Estimates, from a fitted model

Columns: ML-estimated band-gap energy [eV]; ML-estimated thermal conductivity [W/(cm K)]; ML-estimated formation enthalpy per atom [eV/atom]
Yb1.94Dy0.06HgS4 | 2.13, 0.015, -1.59
N0.38P0.62 | 1.48, 0.34, -0.05
Ag2HgO4 | 1.48, 0.027, -0.18
EuBiTe2O9 | 3.06, 0.025, -1.73
antimony nitride | 1.38, 0.12, 0.20
potassium thiogallate | 3.65, 0.028, -1.26
CeTlSe2 | 1.56, 0.010, -1.56
La1.2Bi0.8Se3 | 0.58, 0.0074, -1.49
Cd0.22Zn0.78O | 2.70, 0.13, -1.67
KMg4In5Te12 | 1.56, 0.009, -0.69
NaZr3Se6Cl37 | 3.24, 0.0077, -1.00
NH4PbC6VO5 | 2.47, 0.015, -0.69
LiZn4Ga5O12 | 3.77, 0.078, -2.11
NaLa3Mn2V2O12 | 1.94, 0.020, -2.98
LiCu2FeO4 | 1.43, 0.044, -1.38
CsCu | 2.35, 0.041, 0.10
Sr4Al0.6In5.4Se13 | 2.28, 0.0078, -1.28
CsAl5Cd4S12 | 3.43, 0.012, -1.19
NaSe1.8S0.2 | 1.95, 0.0069, -0.67
K2H6IrO6 | 1.63, 0.016, -1.22
Cd0.99Ga0.01O | 2.53, 0.071, -1.34
ZrNClF4 | 4.21, 0.016, -2.46
Y3Co3CuS10 | 0.63, 0.022, -1.29
Pr2Pb2S7 | 1.45, 0.0072, -1.28
NaInS0.3Se1.7 | 2.56, 0.010, -0.97
Ba0.87Sr0.13TiO3 | 3.32, 0.034, -3.45
Na2SrGeO4 | 4.78, 0.027, -2.38
YSi4SnN7 | 3.50, 0.055, -1.16
SrZnSiS4 | 4.14, 0.014, -1.41
Mn5Mo18O28 | 1.42, 0.052, -1.83
BiCoS3 | 0.67, 0.016, -0.40
orthorhombic Ca0.5Ge0.5Se (Pnma, orthorhombic) | 1.44, 0.015, -1.22